Approximate values from a learned model for known or invented materials (not calculations):

When Na<sub>5</sub>Sr<sub>6</sub>Fe<sub>10</sub>Co<sub>2</sub>O<sub>30</sub> in Cm is calculated with ML-r2SCAN+U, the rigidity modulus is 83 GPa.

When Mg<sub>2</sub>HfO<sub>4</sub> in Fd-3m is calculated with ML-r2SCAN, quasi-harmonic to first order, the r²SCAN orientation-averaged coefficient of linear thermal expansion at 300 K is 6 ×10⁻⁶ K⁻¹.

When amorphous Nb–Hf–Zr–O (11.9 at.% Nb, 11 at.% Hf, 8.5 at.% Zr and 68.7 at.% O) is calculated with ML-DFT (r2SCAN) (remark: a learned potential made the glass), the static relative permittivity ε<sub>r</sub> is 21.

When monolayer InSe on Pd(110) is calculated with ML-r2SCAN+rVV10, the work of separation without relaxation is 1.4 J/m².

When Y<sub>2</sub>PtSi<sub>2</sub> in C2/m is calculated with ML-DFT (r2SCAN), the rigidity modulus is 66 GPa.

When the neutral point defect V<sub>As</sub> in Li<sub>3</sub>AsSe<sub>4</sub> in Pmn2<sub>1</sub> (As-rich) is calculated with ML-r2SCAN+rVV10, the ΔE<sub>f</sub> is 2.8 eV.

When RbSnAs in P63mc is calculated with ML-r2SCAN+rVV10 (remark: without LO-TO splitting), the top zone-centre optical mode is 208 cm⁻¹.

When Sr0.5Pb0.5HfO3/KTaO3 on SrTiO3(001) is calculated with an ML model of a dielectric-dependent hybrid + SOC (remark: this method failed a lab check), the conduction band lineup (KTaO<sub>3</sub> measured from Sr<sub>0.5</sub>Pb<sub>0.5</sub>HfO<sub>3</sub>) is -1.2 eV.